Properties predicted by machine learning for real and hypothetical materials

compound  symmetry  case  method  remark  result
rhombohedral IrMg₃O₆  R-3, rhombohedral  at 300 kelvin  ML-r²SCAN  -  phonon thermal conductivity of the isotopically pure crystal 5.2 W/m·K
monoclinic CrO₁₅TiTl₈W₂  P2₁/m, monoclinic  (100) surface plane  ML-r²SCAN  -  IP 4.98 eV
orthorhombic Au₃Si₅Y₂  Ibam, orthorhombic  Au–Si exchange defect, charge: 0  ML-r²SCAN  -  energy required to interchange two atoms on nearby lattice sites 0.39 eV
(In₂O₃)₀.₇₈₂(GeO₂)₀.₁₂₇(Sc₂O₃)₀.₀₃₆(SnO₂)₀.₀₅₅ glass  -  -  ML-r2SCAN+rVV10  a learned potential made the glass  formation energy per atom (E_form) -1.86 eV/atom
monoclinic ordered Ga₀.₅Sc₀.₅N  P2₁, monoclinic  (100) surface plane  ML-r2SCAN+rVV10  -  surface energy per unit area 1.64 J m⁻²
monoclinic Al₃Cr₁₂In₆Pd₈Pt₁₆Si₃  P2/m, monoclinic  -  ML-r²SCAN  -  predicted VBM–CBM gap 0.00 eV
tetragonal Al₃BiCo₂  P4/mmm, tetragonal  -  ML-r²SCAN  -  predicted VBM–CBM gap 0.00 eV
rhombohedral HO₂Sc  R-3m, rhombohedral  (10-14) surface plane  ML-r²SCAN  -  IP 6.13 eV